Estimated by a model fitted to DFT

{"formula": "monoclinic HfO2", "case": "substitutional B on the Hf sublattice paired with C replacing an O atom", "xc": "surrogate HSE06", "remark": "shallow levels aren't counted", "transition level below conduction band (+1/-3) [eV]": 1.96}